Estimated by a model fitted to DFT

{"compound": "PdAs2(110)/Cu2CdGeSe4(001) junction", "method": "ML-r2SCAN+rVV10", "remark": "this method failed a lab check: work of separation", "interface separation energy [J m⁻²]": 0.61}
{"compound": "AgMg(110) on SrO(110) (rock salt structure)", "method": "ML-r2SCAN+rVV10", "remark": "this method failed a lab check: a work of adhesion's change between two substrates", "work of interfacial separation per unit area [J m⁻²]": 1.37}
{"compound": "Im-3m K(100) on P63/mmc NiAs(10-11)", "method": "ML-r2SCAN+rVV10", "interface separation energy [J m⁻²]": 1.16}
{"compound": "P6/mmm LaGa2(10-11) on P42/mnm MgF2(110)", "method": "ML-r2SCAN+rVV10", "remark": "this method failed a lab check: work of separation", "interface separation energy [J m⁻²]": 0.62}
{"compound": "hexagonal La(0001)/Ca3SiO(110) junction", "method": "ML-r2SCAN+rVV10", "remark": "this method failed a lab check: work of separation", "interface separation energy [J m⁻²]": 1.37}
{"compound": "monoclinic MoTe2(001)/NdZn(100) junction", "method": "ML-r2SCAN+rVV10", "interface separation energy [J m⁻²]": 1.64}
{"compound": "Sr(10-10)/LuPd(100) junction", "method": "ML-r2SCAN+rVV10", "interface separation energy [J m⁻²]": 2.05}
{"compound": "Pnma HfSi(001) on Fm-3m BaTe(100)", "method": "ML-r2SCAN+rVV10", "remark": "this method failed a lab check: work of separation", "interface separation energy [J m⁻²]": 0.76}
{"compound": "Ca(111) in contact with Ta2C(0001)", "method": "ML-r2SCAN+rVV10", "remark": "this method has passed no lab check, and failed one on pairs that react", "work of interfacial separation per unit area [J m⁻²]": 2.24}
{"compound": "ScRh3(100)/Ni(111) junction", "method": "ML-r2SCAN+rVV10", "interface separation energy [J m⁻²]": 4.2}
{"compound": "Ba2ZrO4(110)/CsBr(110) junction", "method": "ML-r2SCAN+rVV10", "interface separation energy [J m⁻²]": 0.41}
{"compound": "LaZn5(11-21)/Mo5Si3(100) junction", "method": "ML-r2SCAN+rVV10", "interface separation energy [J m⁻²]": 3.36}
{"compound": "LaBi(100)/LaRu2(111) junction", "method": "ML-r2SCAN+rVV10", "interface separation energy [J m⁻²]": 1.41}
{"compound": "Cu(111)/Mo2N(101) junction", "method": "ML-r2SCAN+rVV10", "interface separation energy [J m⁻²]": 3.73}
{"compound": "Ta(110)/Ni2B(110) junction", "method": "ML-r2SCAN+rVV10", "interface separation energy [J m⁻²]": 5}
{"compound": "F-43m TiCoSb(100) on Fm-3m LiI(100)", "method": "ML-r2SCAN+rVV10", "interface separation energy [J m⁻²]": 1.06}
{"compound": "P63/mmc NiSb(10-10) on P4/nmm BiOF(001)", "method": "ML-r2SCAN+rVV10", "remark": "this method failed a lab check: work of separation", "interface separation energy [J m⁻²]": 0.25}
{"compound": "Cmcm SrSn(010) on Im-3m Fe(110)", "method": "ML-r2SCAN+rVV10", "interface separation energy [J m⁻²]": 1.75}
{"compound": "Co(0001) in contact with PtSi(111)", "method": "ML-r2SCAN+rVV10", "remark": "this method has passed no lab check, and failed one on pairs that react", "work of interfacial separation per unit area [J m⁻²]": 3.29}
{"compound": "NbGa3(101)/LiPb(10-11) junction", "method": "ML-r2SCAN+rVV10", "interface separation energy [J m⁻²]": 1.83}
{"compound": "P21212 Pd7Se4(010) on Fm-3m KI(100)", "method": "ML-r2SCAN+rVV10", "remark": "this method failed a lab check: work of separation", "interface separation energy [J m⁻²]": 0.56}
{"compound": "LaSe(100)/AuSn(10-11) junction", "method": "ML-r2SCAN+rVV10", "interface separation energy [J m⁻²]": 1.68}
{"compound": "P63/mmc Nb2AlC(10-10) on Pm-3m LuPd(110)", "method": "ML-r2SCAN+rVV10", "interface separation energy [J m⁻²]": 2.08}
{"compound": "Pm-3m SrTl(110) on Fm-3m Rb2Se(110)", "method": "ML-r2SCAN+rVV10", "remark": "this method failed a lab check: work of separation", "interface separation energy [J m⁻²]": 0.75}
{"compound": "Ga(010) in contact with W-terminated WC(0001)", "method": "ML-r2SCAN+rVV10", "remark": "this method has passed no lab check, and failed one on pairs that react", "work of interfacial separation per unit area [J m⁻²]": 3.57}
{"compound": "KI(110)/ZnCN2(110) junction", "method": "ML-r2SCAN+rVV10", "interface separation energy [J m⁻²]": 0.39}
{"compound": "MgAg(110)/trigonal Si3N4(10-10) junction", "method": "ML-r2SCAN+rVV10", "remark": "this method failed a lab check: work of separation", "interface separation energy [J m⁻²]": 2.17}
{"compound": "P4/mmm SrNb4O6(001) on Pm-3m HfRu(100)", "method": "ML-r2SCAN+rVV10", "interface separation energy [J m⁻²]": 2.36}
{"compound": "HoRh(111)/SiO2(101) [P41212] junction", "method": "ML-r2SCAN+rVV10", "remark": "this method failed a lab check: work of separation", "interface separation energy [J m⁻²]": 3.23}
{"compound": "Pm-3m HfRu(110) on F-43m TiCoSb(110)", "method": "ML-r2SCAN+rVV10", "remark": "this method failed a lab check: work of separation", "interface separation energy [J m⁻²]": 3.63}
{"compound": "Pt3Te4(0001)/Pt(111) junction", "method": "ML-r2SCAN+rVV10", "interface separation energy [J m⁻²]": 1.98}
{"compound": "ZrGe(001)/Ba2PCl(0001) junction", "method": "ML-r2SCAN+rVV10", "remark": "this method failed a lab check: work of separation", "interface separation energy [J m⁻²]": 0.65}